monoclinic perovskite ScBiO$_3$, substitutional Cl impurity at the O site (Cl$_{O}$), in the growth that favours it most | ML-r²SCAN with HSE06 band edges (remark: further charges may be stable) | energy of defect formation with the Fermi level at the gap centre 1.77 eV
ZnCdMg$_2$Se$_4$ in I-42m, substitutional Mn impurity at the Cd site (Mn$_{Cd}$), in the growth that favours it most | ML-r²SCAN+rVV10 with HSE06 band edges (remark: further charges may be stable) | energy of defect formation with the Fermi level at the gap centre -0.06 eV
Li2SrCr2Se5 in P21/m, Li on Sr's site, in the growth that favours it most | ML-r²SCAN with HSE06 band edges (remark: further charges may be stable) | energy of defect formation with the Fermi level at the gap centre 0.25 eV
SrSO4·H2O in C2/c, Cl on O's site, in the growth that favours it most | ML-r²SCAN with HSE06 band edges (remark: further charges may be stable) | energy of defect formation with the Fermi level at the gap centre 2.37 eV